formula & space group & functional & result \\
\hline
Y4ZrTi3Zn12Cu4 & Pmmm & ML-r²SCAN & maximum phonon gap 3 cm-1 \\
SnAuGa intermetallic & F$\bar{4}$3m & ML-r²SCAN & avg. Im ε$_{inter}$ for λ from 800 to 2500 nm 34.7 \\